Q: What does ML-r²SCAN give for Ca2ZnN2 in P21/c?
A: The electron density of states mass is 0.34 m_e.

Q: What does ML-r²SCAN give for monoclinic Ag₂Zn₂ThGeO₁₂As₂ in C2/c?
A: The density is 6.38 g/cm³.